This document contains no calculations or measurements, only machine-learned estimates of what each named method would give. Some random noise has been added.

With estimated r2SCAN, the interfacial work of separation for the AgMg(110)/aluminium diboride-type ScB$_2$(10$\bar{1}$1) boundary decorated with an amount of carbon equivalent to 1/4 ML (remark: not checked against measurements) is 1.8 J/m².
Our estimated HSE06 estimate of the cumulative binding energy for a vacancy whose nearest neighbours include two Sn and two Mg in Ge (remark: all defects neutral) is 4.2 eV.
Next is the (O(Se)–Ti(i)) defect complex in 2H-WSe2, where estimated HSE06 puts the pairing energy (neutral pair from neutral constituents, > 0 is attractive) at 1.3 eV.
We consider substitutional indium on the Si site at the plane of contact between TiSi$_2$ and SiGe(110) (remark: an idealized interface), for which the estimated r2SCAN segregation energy (energy change on moving the dopant from inside the semiconductor to its most stable interface site) is -0.6 eV.
Estimated segregation energy (best interface site versus semiconductor bulk, negative values favour pile-up) for an interstitial nickel atom at the interface of Si(110) with an overlayer of Sr$_5$Ge$_3$ (relaxed from COD 8101451) (remark: an idealized interface) (estimated r2SCAN): -1.4 eV.
If estimated r2SCAN is used for substitutional carbon on the Si site at the junction of LaCu$_2$ and Si(001) (remark: an idealized interface), the resulting energy of segregation (dopant at the optimal interface site minus dopant in the semiconductor) is about -1.0 eV.
In the case of Ag(001) bonded to C40-type TaSi$_2$(11$\bar{2}$1) with 8.7 atoms of aluminum per square nanometre in between (remark: not checked against measurements), the work of separation from estimated r2SCAN is about 2.06 J/m².
Estimated work of separation after relaxation for Au(001) deposited over 6.5 magnesium atoms per square nanometre on MnP-type NiGe(011) (remark: not checked against measurements) (estimated r2SCAN): about 1.7 J/m².
Entry for a single vanadium interstitial placed at the ScRh$_3$-on-Si(110) interface (remark: an idealized interface): estimated r2SCAN dopant segregation energy (positive if the dopant prefers the semiconductor interior to every interface site) = -2.68 eV.
Estimated HSE06 pair binding energy for neutral pair from neutral constituents (isolated defects minus complex) for the (Zn_{i} + Mn_{Ge}) complex in zinc-blende Si0.5Ge0.5 (F-43m, atomically ordered alloy): 2.13 eV.
We report the estimated HSE06 E_bind for neutral pair from neutral constituents (energy cost of separating the pair) for the Co interstitial adjacent to Re substituting for Sc in C-type scandium sesquioxide as 1.9 eV.
According to estimated HSE06, the pair dissociation energy (energy needed to split the neutral pair into isolated neutral defects) for the nearest-neighbour pair of an adsorbed molybdenum atom and substitutional iron on the W site in 1L WS$_2$ equals 3.6 eV.
As for the Cl_O-Sb_O complex in wurtzite beryllia (P6_3mc, #186), the binding energy (positive if they attract) (between neutral defects) with estimated HSE06 comes out at about 3.34 eV.
